Approximate values from a learned model for known or invented materials (not simulated directly):

ML-r2SCAN+rVV10 gives bilayer Pd3Pb2Te2 (remark: this method failed a lab check) a separation work of 0.572 J/m².